Estimates, from a fitted model

ML-estimated room-temperature thermal conductivity [W/(m K)]
IP, 2.06
CuSbS, 2.63
Co2O, 18.6
RbK2P, 0.92
Mn0.52CaFe1.48As2, 2.88
GeO3, 7.1
PS3Tl3, 0.451
Ba2Ge4C3, 7.9
CaDy2Ge2 (#127), 7.0
Ba3GaSb3, 0.86
Zr0.62Hf0.5Ir0.98Sb0.9, 5.7
CaMgSiS4, 1.93
BaAl2GeS6, 1.01
Na3V3Cd8Te9Se17, 0.54
Ta0.9357As0.0493O2, 2.98
Cu2O3, 13.2
Tl2TeSe2, 0.471
Ba0.7Sr0.3F2, 3.11
CeSb12Co4, 2.86
Cs4TlRe2Cl13, 0.495
C0.982Hf0.2Zr0.8, 30.4
Mg8Al3Si, 35.9
Zr0.82Ti0.18CoSb, 11.4
LiAgBi2Se4, 0.54